Values estimated by a neural network for materials that may not exist:

K2ReBr5F (I4mm) was studied in ML-r2SCAN+rVV10, where its effective hole mass along the crystallographic c axis equals 2.3 m_0.